Machine-learning estimates for real and hypothetical materials (not simulated directly):

GeNbNp2ScSr6 (P6/mmm) was studied in ML-DFT (r2SCAN), where its Debye temperature equals 178 K.